Learned estimates of DFT results (not simulated directly):

formula & theory & remark & barrier height Φ$_{Bn}$ [eV] \\
\hline
Cmcm HfSi2(010) on P42/mnm Bi2MgO6(100) & ML-r²SCAN+rVV10 with HSE06 band edges & this method failed a lab check & -1.03 \\
F$\bar{4}$3m AlAs (100) covered by I4$_{1}$/amd Sn (100), coincidence cell 2 & ML-r²SCAN+rVV10 with HSE06 band edges & this method failed a lab check & 1.00 \\
P4$_{2}$/mnm ZnF$_{2}$ (100) covered by P6$_{3}$/mmc Pt$_{2}$Si$_{3}$ (10$\bar{1}$0) & ML-r²SCAN+rVV10 with HSE06 band edges & this method failed a lab check & 1.21 \\
P$\bar{3}$m1 PtS$_{2}$ (0001) covered by Fddd TiSi$_{2}$ (010), coincidence cell 2 & ML-r²SCAN+rVV10 with HSE06 band edges & this method failed a lab check & 0.58 \\